{"compound": "CrCs3F6", "space_group": "P2_1/c", "method": "ML-r2SCAN shifted to the HSE06 gap", "birefringence at long wavelengths": 0.0024}
{"compound": "PdSc3O6", "space_group": "R-3", "method": "ML-r2SCAN shifted to the HSE06 gap", "birefringence at long wavelengths": 0.059}
{"compound": "Co2Cs3F7", "space_group": "C2", "method": "ML-r2SCAN+U shifted to the HSE06 gap", "birefringence at long wavelengths": 0.0049}
{"compound": "ordered Cs0.75Rb0.25AsO3", "space_group": "P-4", "method": "ML-r2SCAN shifted to the HSE06 gap", "birefringence at long wavelengths": 0.0139}
{"compound": "H21C14NO3", "space_group": "Pbcm", "method": "ML-r2SCAN+rVV10 shifted to the HSE06 gap", "birefringence at long wavelengths": 0.165}
{"compound": "C6H18Cl4N2Ta", "space_group": "P-1", "method": "ML-r2SCAN+rVV10 shifted to the HSE06 gap", "birefringence at long wavelengths": 0.043}
{"compound": "C12H23NO6", "space_group": "P1", "method": "ML-r2SCAN+rVV10 shifted to the HSE06 gap", "birefringence at long wavelengths": 0.050}
{"compound": "C4O2SeF4", "space_group": "C2/c", "method": "ML-r2SCAN+rVV10 shifted to the HSE06 gap", "birefringence at long wavelengths": 0.42}
{"compound": "Pt3NiSrO8", "space_group": "P-62m", "method": "ML-r2SCAN+U shifted to the HSE06 gap", "birefringence at long wavelengths": 0.239}
{"compound": "ordered MgHf0.25Ti0.75O3", "space_group": "Cmmm", "method": "ML-r2SCAN shifted to the HSE06 gap", "birefringence at long wavelengths": 0.081}
{"compound": "MoFeNbGdO8", "space_group": "P-1", "method": "ML-r2SCAN+U shifted to the HSE06 gap", "birefringence at long wavelengths": 0.138}
{"compound": "InCuBiBr6", "space_group": "C2", "method": "ML-r2SCAN+rVV10 shifted to the HSE06 gap", "birefringence at long wavelengths": 0.32}
{"compound": "C10H10CdCl2O2Se2", "space_group": "C2/c", "method": "ML-r2SCAN+rVV10 shifted to the HSE06 gap", "birefringence at long wavelengths": 0.271}
{"compound": "BeAl4Te4Au2Se4", "space_group": "P4_2", "method": "ML-r2SCAN shifted to the HSE06 gap + SOC", "birefringence at long wavelengths": 0.058}
{"compound": "SnRbAgS3", "space_group": "C2/m", "method": "ML-r2SCAN+rVV10 shifted to the HSE06 gap", "birefringence at long wavelengths": 0.152}
{"compound": "Rb3B6O10Br", "space_group": "R3m", "method": "ML-r2SCAN shifted to the HSE06 gap", "birefringence at long wavelengths": 0.035}
{"compound": "RhAgCdF6", "space_group": "P-31c", "method": "ML-r2SCAN shifted to the HSE06 gap + SOC", "birefringence at long wavelengths": 0.039}
{"compound": "ordered Cd0.5Zn0.5Sb2", "space_group": "P2_12_12_1", "method": "ML-r2SCAN+rVV10 shifted to the HSE06 gap", "birefringence at long wavelengths": 0.113}
{"compound": "ZnIr2TiO6", "space_group": "R3", "method": "ML-r2SCAN+U shifted to the HSE06 gap", "birefringence at long wavelengths": 0.086}
{"compound": "Na2Cd6Mn2Ru2O17", "space_group": "P63/mmc", "method": "ML-r2SCAN+U shifted to the HSE06 gap", "birefringence at long wavelengths": 0.153}
{"compound": "B14H32Gd2O28", "space_group": "P-1", "method": "ML-r2SCAN+rVV10 shifted to the HSE06 gap", "birefringence at long wavelengths": 0.047}
{"compound": "K3La2AcS6", "space_group": "C2/m", "method": "ML-r2SCAN+rVV10 shifted to the HSE06 gap", "birefringence at long wavelengths": 0.107}
{"compound": "RbCd2Br5", "space_group": "Cmcm", "method": "ML-r2SCAN+rVV10 shifted to the HSE06 gap", "birefringence at long wavelengths": 0.0267}
{"compound": "C30H22P2S6", "space_group": "P-1", "method": "ML-r2SCAN+rVV10 shifted to the HSE06 gap", "birefringence at long wavelengths": 0.41}
{"compound": "CaZnMg14O16", "space_group": "P4/mmm", "method": "ML-r2SCAN+U shifted to the HSE06 gap", "birefringence at long wavelengths": 0.0061}
{"compound": "NbAg2P3F22", "space_group": "I4/mcm", "method": "ML-r2SCAN shifted to the HSE06 gap", "birefringence at long wavelengths": 0.0071}
{"compound": "KRb2Tl3Br6", "space_group": "Pm", "method": "ML-r2SCAN+rVV10 shifted to the HSE06 gap", "birefringence at long wavelengths": 0.0111}
{"compound": "PuLiRbS3", "space_group": "P4", "method": "ML-r2SCAN+rVV10 shifted to the HSE06 gap", "birefringence at long wavelengths": 0.31}
{"compound": "C13H10Cl2N2O", "space_group": "C2/c", "method": "ML-r2SCAN+rVV10 shifted to the HSE06 gap", "birefringence at long wavelengths": 0.34}
{"compound": "Li2ThSnSe4", "space_group": "P2/m", "method": "ML-r2SCAN+rVV10 shifted to the HSE06 gap", "birefringence at long wavelengths": 0.242}
{"compound": "Pb3Cu2Te4", "space_group": "C2/m", "method": "ML-r2SCAN+rVV10 shifted to the HSE06 gap", "birefringence at long wavelengths": 0.57}
{"compound": "YCeLi2Cl8", "space_group": "I-4", "method": "ML-r2SCAN+U shifted to the HSE06 gap", "birefringence at long wavelengths": 0.0172}